Approximate values from a learned model for real and hypothetical materials (not calculations)

At the ML-r2SCAN+rVV10 with HSE06 band edges level, Mo<sub>2</sub>N(100) on an Y<sub>2</sub>Si<sub>2</sub>O<sub>7</sub>(110) substrate (remark: this method failed a lab check) shows an E<sub>c</sub> − E<sub>F</sub> at the interface of 1.94 eV. At the ML-r²SCAN level, Cd<sub>2</sub>K<sub>3</sub>O<sub>6</sub>Pt in C2/m shows a plasma frequency ω<sub>p</sub> of 0.98 eV. At the ML-r2SCAN+rVV10 level, non-crystalline ZrNiO (atomic ratio Zr:Ni:O = 54:33:13, 2.610 g/cc) (remark: a learned potential made the glass) shows a Young's modulus of 117 GPa. At the ML-r2SCAN+rVV10 with HSE06 band edges level, tetragonal YSi<sub>2</sub>(001) on an InP(100) substrate (remark: this method failed a lab check) shows an E<sub>c</sub> − E<sub>F</sub> at the interface of 0.53 eV. According to ML-r2SCAN+rVV10, non-crystalline Hf–Nb–Al–O (20.3 at.% Hf, 8.2 at.% Nb, 4.2 at.% Al and 67.3 at.% O) (remark: a learned potential made the glass) has an E<sub>form</sub> of -3.43 eV/atom. According to ML-HSE, GdLa<sub>2</sub>O<sub>10</sub>YZr<sub>2</sub> in Pmn2<sub>1</sub> has an estimated energy gap of 5.41 eV. At the ML-r²SCAN level, Ag<sub>2</sub>O<sub>2</sub>Sr in P4<sub>3</sub>2<sub>1</sub>2 shows a m<sub>h</sub> of 2.48 m_e. According to ML-r²SCAN, the BaIr<sub>3</sub>Si<sub>2</sub>(11-20) surface in P6/mmm has a WF of 3.54 eV. At the ML-r2SCAN+rVV10 with HSE06 band edges level, RuAl(110) on a MgWO<sub>4</sub>(010) substrate (remark: this method failed a lab check) shows an E<sub>c</sub> − E<sub>F</sub> at the interface of 0.66 eV. According to ML-r2SCAN+rVV10, BL ThTe<sub>2</sub>Br<sub>2</sub> (remark: this method failed a lab check) has a work of separation of 0.229 J/m2. According to ML-r2SCAN+rVV10 with HSE06 band edges, Pnma TiSi(110) on Pnma LaYO3(110) (remark: this method failed a lab check) has an E<sub>c</sub> − E<sub>F</sub> at the interface of 2.66 eV. According to ML-r2SCAN+rVV10, BaO<sub>6</sub>Sc<sub>3</sub>Y<sub>3</sub> in R-3m has an estimated energy gap of 0.00 eV. According to ML-r2SCAN+rVV10, W(110) on Sr2TiO4(001) (K2NiF4 structure) (remark: this method failed a lab check) has a work of separation of 1.38 J/m2. At the ML-r²SCAN level, Ge<sub>4</sub>HfO<sub>10</sub> in Pbcn shows a ΔH<sub>f</sub> of -2.19 eV/atom. According to ML-r2SCAN+U, CaIn<sub>2</sub>Ni<sub>2</sub>O<sub>6</sub> in P1 (T = 300 K) has an isotopically pure lattice thermal conductivity of 7.0 W/(m K). According to ML-r2SCAN+rVV10 with HSE06 band edges, Y<sub>3</sub>Al<sub>5</sub>O<sub>12</sub>(110) on top of BaSnO<sub>3</sub>(110) has a VBM of Y<sub>3</sub>Al<sub>5</sub>O<sub>12</sub> relative to BaSnO<sub>3</sub> of -0.06 eV.